Machine-learning estimates for possibly hypothetical materials.

Formula; Symmetry; Theory; Mean electron effective mass [m_e]
CaCr2(PO4)2; P-1; ML-r²SCAN+U; 12.4